Estimates for ideal, clean interfaces

Formula; Theory; Remark; Work per unit area to separate the interface into two free surfaces [J m-2]
P4₂/mnm MoO₂(100)/P-3m1 BaMg₂Bi₂(0001); ML-r2SCAN+rVV10; this method failed a lab check: work of separation; 0.9